Surrogate-model predictions

trigonal Li2CeP2(0001) with a t-ZrO2(101) overlayer was studied in ML-r²SCAN+rVV10, where its interfacial work of separation equals 0.67 J m⁻².
Within ML-r²SCAN+rVV10, FeSi-type PdGa(100) with a tetragonal TaMoN(001) overlayer is found to have an interfacial work of separation of 1.66 J m⁻².
Within ML-r²SCAN+rVV10, Fe2P-type Pd2Si(10-10) with a hexagonal Co(10-11) overlayer is found to have an interfacial work of separation of 3.6 J m⁻².
P63/mmc ScTe(10-10) on Pnma IrGe(101) was studied in ML-r²SCAN+rVV10, where its interfacial work of separation equals 1.41 J m⁻².
rhombohedral RbSmSe2(10-14) with a 413 MAX phase AlTi4N3(0001) overlayer was studied in ML-r²SCAN+rVV10 (remark: this method failed a lab check: work of separation), where its interfacial work of separation equals 1.78 J m⁻².
Within ML-r²SCAN+rVV10, F-43m ZnS(110) on Fddd Sc2S3(001) is found to have an interfacial work of separation of 1.19 J m⁻².
Pm-3n Nb3Pt(110) on Cmcm ZrSi(001) was studied in ML-r²SCAN+rVV10, where its interfacial work of separation equals 4.01 J m⁻².
hexagonal CaIn2P2(0001) with a Mn5Si3-type Y5Si3(0001) overlayer was studied in ML-r²SCAN+rVV10 (remark: this method failed a lab check: work of separation), where its interfacial work of separation equals 2.28 J m⁻².
Within ML-r²SCAN+rVV10, orthorhombic Sr2Sn(001) with an orthorhombic RuB2(001) overlayer (remark: this method failed a lab check: work of separation) is found to have an interfacial work of separation of 2.24 J m⁻².
I4/mmm Gd2BiO2(001) on C2/m Sb2AsS2(20-1) was studied in ML-r²SCAN+rVV10 (remark: this method failed a lab check: work of separation), where its interfacial work of separation equals 2.13 J m⁻².
rhombohedral B13C2(0001) with a hexagonal Hf3Al3C5(0001) overlayer was studied in ML-r²SCAN+rVV10, where its interfacial work of separation equals 3.37 J m⁻².
Within ML-r²SCAN+rVV10, rutile-type IrO2(100) with a rhombohedral LiPb(11-20) overlayer is found to have an interfacial work of separation of 2.56 J m⁻².
Within ML-r²SCAN+rVV10, tetragonal CuAu(101) with a tetragonal CrO2(101) overlayer is found to have an interfacial work of separation of 1.6 J m⁻².
Pm-3m YPt3(100) on I-42d ZnGeAs2(100) was studied in ML-r²SCAN+rVV10 (remark: this method failed a lab check: work of separation), where its interfacial work of separation equals 2.86 J m⁻².
Within ML-r²SCAN+rVV10, tetragonal MnPd(001) with an orthorhombic CaAg(010) overlayer is found to have an interfacial work of separation of 1.99 J m⁻².
Within ML-r²SCAN+rVV10, thortveitite-type In2Si2O7(010) with a tetragonal CoSn2(110) overlayer (remark: this method failed a lab check: work of separation) is found to have an interfacial work of separation of 1.54 J m⁻².
Pnma ZrGe(110) on Fd-3m HfW2(100) was studied in ML-r²SCAN+rVV10, where its interfacial work of separation equals 4.07 J m⁻².
Within ML-r²SCAN+rVV10, trigonal Pr2O2S(01-11) with a face-centered cubic Rh(111) overlayer (remark: this method failed a lab check: work of separation) is found to have an interfacial work of separation of 1.77 J m⁻².
Within ML-r²SCAN+rVV10, body-centered cubic Ta(100) with an orthorhombic Cu2SnTe3(010) overlayer is found to have an interfacial work of separation of 2.89 J m⁻².
Within ML-r²SCAN+rVV10, C49 HfGe2(010) with a cubic Mo3Ga(100) overlayer is found to have an interfacial work of separation of 3.52 J m⁻².
Within ML-r²SCAN+rVV10, Sb(0001) on Ti-ended Ti2AlC(0001) (211 MAX structure) (remark: this method has passed no lab check, and failed one on pairs that react) is found to have an interfacial work of separation of 2.26 J m⁻².
Within ML-r²SCAN+rVV10, Fd-3m LuRh2(111) on P63/mmc AlTi4N3(0001) is found to have an interfacial work of separation of 5.61 J m⁻².
Ir(001) on C-ended W2C(110) (ζ-Fe2N structure) was studied in ML-r²SCAN+rVV10 (remark: this method has passed no lab check, and failed one on pairs that react), where its interfacial work of separation equals 4.47 J m⁻².
Within ML-r²SCAN+rVV10, Pm-3m SrTl(100) on Fd-3m CoCr2O4(100) (remark: this method failed a lab check: work of separation) is found to have an interfacial work of separation of 3.11 J m⁻².